Calculated results with some random noise added

{"compound": "hexagonal GaN", "system": "Cd_Ga-F_i pair", "method": "approximate HSE06", "remark": "Cd_Ga–F_i can rearrange into a lower defect; F_i can rearrange into a lower defect", "binding energy associated with Cd_Ga(-1) + F_i(+1) → Cd_Ga–F_i(0) [eV]": 0.39}
{"compound": "monoclinic HfO2", "system": "one Al atom in place of a host Hf atom next to the Ba-on-Hf substitution", "method": "approximate HSE06", "remark": "the host may rearrange around Al_Hf–Ba_Hf(-1); the host may rearrange around Ba_Hf(0)", "energy released by the reaction Al_Hf(-1) + Ba_Hf(0) → Al_Hf–Ba_Hf(-1) [eV]": 2.38}